Estimates for ideal, clean interfaces

We ran surrogate r2SCAN+rVV10 on L10 NbIr(110) deposited on orthorhombic In4Se3(100) (remark: this method failed a lab check: work of separation) and found that its work of separation per unit area is 2.55 J m-2.
When hexagonal LaGa2(0001) deposited on L12 ScRh3(100) is calculated with surrogate r2SCAN+rVV10, the work of separation per unit area is 3.94 J m-2.
We ran surrogate r2SCAN+rVV10 on CuZn(110) on TaC(001) (rock salt structure) (remark: this method has passed no lab check, and failed one on pairs that react) and found that its interface separation energy is 2.03 J m-2.
We ran surrogate r2SCAN+rVV10 on body-centered tetragonal In(101) deposited on rhombohedral La4Ti3O12(0001) (remark: this method failed a lab check: work of separation) and found that its work of separation per unit area is 0.67 J m-2.
We ran surrogate r2SCAN+rVV10 on stannite Cu2CdSnTe4(001) deposited on PuBr3-type DyCl3(001) and found that its work of separation per unit area is 0.15 J m-2.
When hexagonal Pd2Si(11-21) deposited on orthorhombic Cu3Sn(100) is calculated with surrogate r2SCAN+rVV10, the work of separation per unit area is 2.55 J m-2.
We ran surrogate r2SCAN+rVV10 on Cmce Ga(001) on Fm-3m BaO(100) (remark: this method failed a lab check: work of separation) and found that its work of separation per unit area is 0.82 J m-2.
We ran surrogate r2SCAN+rVV10 on cubic ScS(100) deposited on tetragonal Zn3P2(001) (remark: this method failed a lab check: work of separation) and found that its work of separation per unit area is 0.5 J m-2.
When orthorhombic LaRh(010) deposited on orthorhombic AuSn4(010) is calculated with surrogate r2SCAN+rVV10, the work of separation per unit area is 1.84 J m-2.
When fluorite-type NiSi2(110) deposited on orthorhombic BaH2(011) is calculated with surrogate r2SCAN+rVV10 (remark: this method failed a lab check: work of separation), the work of separation per unit area is 0.97 J m-2.
When hexagonal NiSb(10-11) deposited on L12 VRh3(100) is calculated with surrogate r2SCAN+rVV10, the work of separation per unit area is 3.7 J m-2.
When orthorhombic TiGe2(010) deposited on cubic GaSb(100) is calculated with surrogate r2SCAN+rVV10 (remark: this method failed a lab check: work of separation), the work of separation per unit area is 1.28 J m-2.
We ran surrogate r2SCAN+rVV10 on cubic Ge(111) deposited on rock-salt NaH(100) and found that its work of separation per unit area is 0.74 J m-2.
We ran surrogate r2SCAN+rVV10 on trigonal Ti3O(10-11) deposited on hexagonal Hf(10-10) and found that its work of separation per unit area is 4.02 J m-2.
When tetragonal Mn3Ga(001) deposited on double perovskite Ca3WO6(010) is calculated with surrogate r2SCAN+rVV10 (remark: this method failed a lab check: work of separation), the work of separation per unit area is 1.65 J m-2.
When P-31m Ta2N(0001) on I4/mmm WSi2(001) is calculated with surrogate r2SCAN+rVV10, the work of separation per unit area is 4.91 J m-2.